At the ML-r²SCAN level, BaCaZn2Si2 in P-3m1 shows an intensity reflection coefficient at 550 nm of 47 %.

According to ML-r²SCAN, Sr3Cu2In3 in Cmcm has an intensity reflection coefficient at 550 nm of 57 %.

According to ML-r²SCAN, Sc4TiAg6Au2 in P4mm has an intensity reflection coefficient at 550 nm of 50 %.

At the ML-r2SCAN+rVV10 level, Ta4NiTe5Se8S2 in Pmma shows an intensity reflection coefficient at 550 nm of 35 %.

At the ML-r²SCAN level, La2Ni7Cr12 in P-6 shows an intensity reflection coefficient at 550 nm of 54 %.

According to ML-r²SCAN, La4Al5Ga24Ag5 in R-3m has an intensity reflection coefficient at 550 nm of 72 %.

At the ML-r²SCAN level, NbFe2Au7 in C2/m shows an intensity reflection coefficient at 550 nm of 59 %.

At the ML-r²SCAN level, MnNb5AlGa in I4/mcm shows an intensity reflection coefficient at 550 nm of 57 %.

According to ML-r²SCAN, SrPt3Cu9 in C2/m has an intensity reflection coefficient at 550 nm of 56 %.

According to ML-r²SCAN, Y6Ni2La in Immm has an intensity reflection coefficient at 550 nm of 55 %.

At the ML-r²SCAN level, ZrNb4Mo in C2/m shows an intensity reflection coefficient at 550 nm of 58 %.

At the ML-r²SCAN level, Mg4Au5Bi in P4/mmm shows an intensity reflection coefficient at 550 nm of 80 %.

At the ML-r²SCAN level, MgRu6Ba2 in P-62m shows an intensity reflection coefficient at 550 nm of 56 %.

According to ML-r²SCAN, VNb2La2 in P4/mbm has an intensity reflection coefficient at 550 nm of 60 %.

According to ML-r²SCAN, Pd3Cu2Al in Cmmm has an intensity reflection coefficient at 550 nm of 59 %.

According to ML-r²SCAN, TiPa2Pd in F-43m has an intensity reflection coefficient at 550 nm of 66 %.

According to ML-r2SCAN+rVV10, BaPdZrS3 in P21/m has an intensity reflection coefficient at 550 nm of 30 %.

At the ML-r²SCAN level, Hf4ZnN2P in P-6m2 shows an intensity reflection coefficient at 550 nm of 50 %.

According to ML-r²SCAN, TiW2P2 in P4/mbm has an intensity reflection coefficient at 550 nm of 54 %.

According to ML-r²SCAN, LaPt5Ga2 in Immm has an intensity reflection coefficient at 550 nm of 57 %.

According to ML-r²SCAN, Sc2Ni12Bi7 in P-6 has an intensity reflection coefficient at 550 nm of 49 %.

According to ML-r²SCAN, Mn5Nb2W5 in C2/m has an intensity reflection coefficient at 550 nm of 57 %.

At the ML-r²SCAN level, Cu3ZnGa3 in R3m shows an intensity reflection coefficient at 550 nm of 68 %.

At the ML-r²SCAN level, Cu3Pt4In in P4/mmm shows an intensity reflection coefficient at 550 nm of 58 %.

According to ML-r²SCAN, CaNb5 in Cmmm has an intensity reflection coefficient at 550 nm of 58 %.

At the ML-r²SCAN level, Zr2CaB2 in Cmmm shows an intensity reflection coefficient at 550 nm of 42 %.

According to ML-r²SCAN, Sr2Ni6S in Fm-3m has an intensity reflection coefficient at 550 nm of 47 %.

According to ML-r²SCAN, Zr2PdAgAu4 in Cmmm has an intensity reflection coefficient at 550 nm of 50 %.

According to ML-r²SCAN, Y5IrPd4 in P4/mmm has an intensity reflection coefficient at 550 nm of 48 %.

At the ML-r²SCAN level, Pt4AgZn5 in P4/mmm shows an intensity reflection coefficient at 550 nm of 59 %.

According to ML-r2SCAN+rVV10, BaHfN in P3m1 has an intensity reflection coefficient at 550 nm of 38 %.

According to ML-r²SCAN, GdAu2In2 in P4/nmm has an intensity reflection coefficient at 550 nm of 54 %.